Machine-learning estimates, not calculations

{"formula": "tetragonal CuAu(110)/cubic PtSn2(111)", "xc": "ML-predicted r2SCAN+rVV10", "interface separation energy [J m⁻²]": 1.81}
{"formula": "cubic TiRu(111)/hexagonal Hf5Si3(0001)", "xc": "ML-predicted r2SCAN+rVV10", "interface separation energy [J m⁻²]": 5.41}
{"formula": "Fm-3m TiN(100) on Pm-3m HoTl(100)", "xc": "ML-predicted r2SCAN+rVV10", "interface separation energy [J m⁻²]": 2.06}
{"formula": "MgCu2-type YNi2(100)/orthorhombic MgTi2O5(110)", "xc": "ML-predicted r2SCAN+rVV10", "remark": "this method failed a lab check: work of separation", "interface separation energy [J m⁻²]": 2.52}